Ni4Hf3TiO12 in P4/mmm; ML-HSE06 (remark: without LO-TO splitting); highest optical phonon frequency at Γ 785 cm-1
Mo2Ru3Sb2 in R3m; ML-r²SCAN (remark: without LO-TO splitting); highest optical phonon frequency at Γ 252 cm-1
ZnSc2O4 in Fd-3m; ML-r²SCAN+U (remark: without LO-TO splitting); highest optical phonon frequency at Γ 644 cm-1
C8H7N3O in P21/c; ML-r²SCAN+rVV10 (remark: without LO-TO splitting); highest optical phonon frequency at Γ 3325 cm-1
TiFe2O6 in Pnnm; ML-r²SCAN+U (remark: without LO-TO splitting); highest optical phonon frequency at Γ 752 cm-1
LiMnNbO4 in Imma; ML-r²SCAN+U (remark: without LO-TO splitting); highest optical phonon frequency at Γ 753 cm-1
SbOF in P21/m; ML-r²SCAN+rVV10 (remark: without LO-TO splitting); highest optical phonon frequency at Γ 672 cm-1
YPt2B in P6222; ML-r²SCAN (remark: without LO-TO splitting); highest optical phonon frequency at Γ 686 cm-1
Ba2CaTe3 in P-3m1; ML-r²SCAN+rVV10 (remark: without LO-TO splitting); highest optical phonon frequency at Γ 181 cm-1
LiSi3N4 in I213; ML-r²SCAN (remark: without LO-TO splitting); highest optical phonon frequency at Γ 1055 cm-1
α-Dy2S3; ML-r²SCAN+rVV10 (remark: without LO-TO splitting); highest optical phonon frequency at Γ 347 cm-1
Li2BeH3Br in Cmmm; ML-r²SCAN+U (remark: without LO-TO splitting); highest optical phonon frequency at Γ 1785 cm-1
BaV2O5 in Pmmn; ML-r²SCAN+U (remark: without LO-TO splitting); highest optical phonon frequency at Γ 947 cm-1
Al6WO12 in R-3; ML-r²SCAN (remark: without LO-TO splitting); highest optical phonon frequency at Γ 916 cm-1
AlGeTe3 in R-3; ML-r²SCAN+D4 (remark: without LO-TO splitting); highest optical phonon frequency at Γ 312 cm-1
Tb3Si2O6Cl5 in C2/m; ML-r²SCANh (remark: without LO-TO splitting); highest optical phonon frequency at Γ 1113 cm-1